Estimates for ideal, clean interfaces

β′-TaRu (110) on trigonal Ni2In3 (01-11) / ML-predicted r2SCAN+rVV10 / work of separation W_sep: 3.01 J/m^2